| crystal | space group | case | method | remark | result |
|---|---|---|---|---|---|
| AlGaAs$_2$(001)–ZrRu$_2$ interface | - | - | ML-r²SCAN with HSE06 band edges | this method failed a lab check | electron barrier height 0.8 eV |
| MgCu$_3$Te$_4$ | I$\bar{4}$2m | Mg_Cu–Cu_Mg double antisite, charge: 0 | ML-r²SCAN | - | E$_f$ (close antisite pair) 0.1 eV |
| Gd4Fe2W2O15 | P21/c | - | ML-r²SCAN+U+rVV10 | - | estimated energy gap 2.6 eV |
| Sr6IrPt | C2 | - | ML-r²SCAN+rVV10 | - | free-carrier plasma frequency 2.3 eV |
| Cr(110) on InTaO4(010) (wolframite structure) | - | - | ML-r²SCAN+rVV10 with HSE06 band edges | - | electron barrier height 1.1 eV |
| ErSb$_3$S$_8$ | R$\bar{3}$m | - | ML-r²SCAN+rVV10 | without LO-TO splitting | highest optical phonon frequency at Γ 326 cm⁻¹ |
| Rh$_3$SbS$_2$(1 1 0) surface | Cmcm | - | ML-r²SCAN | - | work function Φ 5.0 eV |
| Hf–C metallic glass (72 at.% Hf and 28 at.% C, mass density 2.157 g cm⁻³) | - | - | ML-r²SCAN+rVV10 | a learned potential made the glass | E 134 GPa |
| ScAl$_3$Te$_6$(1 0 0) surface | P4/ncc | - | ML-r²SCAN+rVV10 | - | ionization potential (IP) 5.7 eV |
| Lu$_4$HfScFe$_2$AsS$_{10}$ | P$\bar{1}$ | missing hafnium atom (v$_{Hf}$), growth conditions most conducive to defect formation | ML-r²SCAN+rVV10 with HSE06 band edges | further charges may be stable | formation energy (E$_F$ = E$_g$/2) 1.2 eV |
| 1L ZrS$_3$ in contact with NbS$_2$ | - | - | ML-r²SCAN+rVV10 with HSE06 band edges | this method failed a lab check | electron barrier height 1.5 eV |
| WGe2 on AlN(0001) | - | - | ML-r²SCAN | - | interfacial energy 2.4 J/m^2 |